# Properties predicted by machine learning (not first-principles results)

When the (60-1) surface plane of CuZn4O5 (C2/m) (from the bulk band edges) is calculated with ML-HSE06, the E_vac − E_VBM is 5.88 eV.
When the (10-11) surface plane of TiW4C5 (P63/mmc) is calculated with ML-RPBE, the CH3 adsorption energy using the revised PBE functional of Hammer, Hansen and Nørskov is -0.13 eV.
When cubic Ca3N2 is calculated with ML-r2SCAN+rVV10, the effective hole mass is 7.0 mₑ.
When MnTaNb2Se6 (P-3m1) is calculated with ML-r2SCAN+rVV10, the ΔH_f is -0.94 eV/atom.
We ran ML-r2SCAN+rVV10 on Be7O6Se (R3) and found that its predicted band gap E_g is 5.33 eV.
We ran ML-r2SCAN+rVV10 on the (100) surface of HfGe3Te6 (P21/m) and found that its vacuum work function is 4.69 eV.
When YAl3C3 (P63/mmc) is calculated with ML-r2SCAN, the electron effective mass m* is 0.32 mₑ.
When a Fm-3m Au(111) contact on R-3c LaAlO3(10-14), fit 2 is calculated with ML-r2SCAN+rVV10 with HSE06 band edges (remark: this method failed a lab check), the n-type Schottky barrier is 2.03 eV.
We ran ML-r2SCAN+rVV10 on C12H8CuI2N2O4 (P21/c) and found that its elastic shear modulus is 7.3 GPa.
We ran ML-r2SCAN+rVV10 on MoAl15Bi8As8 (C2) and found that its effective hole mass is 1.02 mₑ.
We ran ML-r2SCAN on Y2CrMg (I4/mmm) and found that its bare plasma frequency ω_pl is 2.49 eV.
We ran ML-r2SCAN+rVV10 on Al3Sc(111) bonded to fluorite-type CeO2(110) (remark: this method failed a lab check) and found that its separation work is 2.08 J/m^2.
We ran ML-r2SCAN+U on CuGaO2 (R-3m) (remark: without LO-TO splitting) and found that its highest optical phonon frequency at Γ is 739 cm-1.
When a bilayer of SbAsO3 is calculated with ML-r2SCAN+rVV10 (remark: this method failed a lab check), the work of adhesion (W_ad) is 0.358 J/m^2.
When Au(001) bonded to zircon-type YVO4(110) is calculated with ML-r2SCAN+rVV10 with HSE06 band edges, the n-type Schottky barrier is 0.61 eV.
When LiCuSc6O8 (Fm-3m) is calculated with ML-HSE06, the ΔH_f is -3.01 eV/atom.
When the (001) surface plane of Sc3B16Rh16Pb (P42/nmc) is calculated with ML-r2SCAN, the surface energy per unit area is 0.96 J/m^2.
We ran ML-r2SCAN on a single hafnium impurity atom in Ti (P6/mmm) and found that its heat of solution with respect to the pure elemental solute is 0.16 eV.
When LaNiSn3 (Pmn21) is calculated with ML-r2SCAN, the elastic shear modulus is 39.4 GPa.
When Sm3Sc3Be6Si2S18 (C2221) is calculated with ML-G0W0 with spin-orbit coupling (remark: 4f levels left out), the predicted band gap E_g is 2.34 eV.
We ran ML-r2SCAN+rVV10 on non-crystalline Al0.68La0.25W0.07O1.6 (remark: a learned potential made the glass) and found that its mass density ρ_m is 4.54 g cm⁻³.
When Hf3Pd2AuZn3 (P-62m) is calculated with ML-r2SCAN, the elastic shear modulus is 50 GPa.
When a bilayer of Ag2WS4 is calculated with ML-r2SCAN+rVV10 (remark: this method failed a lab check), the work of adhesion (W_ad) is 0.232 J/m^2.
When amorphous Si40Zr32Hf17Al11 oxide is calculated with ML-r2SCAN with HSE06's shift (remark: a learned potential made the glass; this method failed a lab check), the predicted Tauc gap is 5.61 eV.
When NbTiMo14 (Cmmm) is calculated with ML-r2SCAN, the bare plasma frequency ω_pl is 7.03 eV.
We ran ML-r2SCAN on CsNaSnF6 (Pbcn) and found that its effective hole mass is 24.1 mₑ.
When the (010) surface plane of Al2SnOCl6 (P21/c) is calculated with ML-r2SCAN+rVV10, the E_vac − E_VBM is 7.48 eV.
When Al2C3O9 (P63/m) is calculated with ML-r2SCAN, the ε_s is 5.27.
We ran ML-r2SCAN with HSE06's shift on amorphous Si63La19Ca18 oxide (remark: a learned potential made the glass; this method failed a lab check) and found that its predicted Tauc gap is 6.55 eV.
We ran ML-r2SCAN on non-crystalline silicon tantalum oxynitride (Ta/(Si+Ta) = 0.35, N/(N+O) = 0.33) (remark: a learned potential made the glass) and found that its predicted E_g (with band tails) is 2.42 eV.
When a film of R-3m PtTe(0001) on Pnma CaZrO3(100) is calculated with ML-r2SCAN+rVV10 (remark: this method failed a lab check), the ideal work of separation (W_sep) is 0.40 J/m^2.
When P2Te2Se9 (Fdd2) is calculated with ML-r2SCAN+rVV10, the predicted band gap E_g is 1.27 eV.